Surrogate-model predictions

Ni3Si (110) on a Pt3Te4 (0001) substrate
functional: ML-estimated r²SCAN+rVV10
work of separation (WoS): 2.29 J m-2

NdB6 (111) on a cubic CdS (110) substrate
functional: ML-estimated r²SCAN+rVV10
remark: this method failed a lab check: work of separation
work of separation (WoS): 0.66 J m-2

Ti2C (100) on a NaCl (100) substrate
functional: ML-estimated r²SCAN+rVV10
remark: this method failed a lab check: work of separation
work of separation (WoS): 0.5 J m-2

Ta (110)/ReO3 (110) interface
functional: ML-estimated r²SCAN+rVV10
remark: this method has passed no lab check, and failed one on pairs that react
interfacial cleavage energy: 3.65 J m-2

Nb (110) on a BiFeO3 (11-20) substrate
functional: ML-estimated r²SCAN+rVV10
remark: this method failed a lab check: work of separation
work of separation (WoS): 3.9 J m-2

I41/amd Sn(110) on Pmmn Ag3Sn(021)
functional: ML-estimated r²SCAN+rVV10
work of separation (WoS): 1.26 J m-2

CuAl2 (211) on a CuBS2 (101) substrate
functional: ML-estimated r²SCAN+rVV10
remark: this method failed a lab check: work of separation
work of separation (WoS): 1.76 J m-2

Fd-3m Pd13Te3(100) on F-43m TmNiSb(100)
functional: ML-estimated r²SCAN+rVV10
remark: this method failed a lab check: work of separation
work of separation (WoS): 2.8 J m-2